Machine-learning estimates, not calculations

surrogate r2SCAN+rVV10 gives Fm-3m HfC(100) on Pnma SrCaSn(100) (remark: this method failed a lab check: work of separation) a W_sep of 0.91 J/m².

surrogate r2SCAN+rVV10 gives Ir(001) on Y2Si2O7(111) (thortveitite structure) (remark: this method failed a lab check: a work of adhesion's change between two substrates) a W_sep of 1.32 J/m².

surrogate r2SCAN+rVV10 gives Ni2In3(01-11) on an Ag3AsS3(11-20) substrate (remark: this method failed a lab check: work of separation) a W_sep of 1.26 J/m².

surrogate r2SCAN+rVV10 gives PtSn(10-10) on a Rh(111) substrate a W_sep of 2.77 J/m².